# Output of a DFT surrogate for known or invented materials

With ML-r²SCAN, we obtain for ordered Sr1.5Ca0.5Au3Ge2 in R-3m a minimum principal-axis bare plasma energy ħω_p,min of 2.3 eV.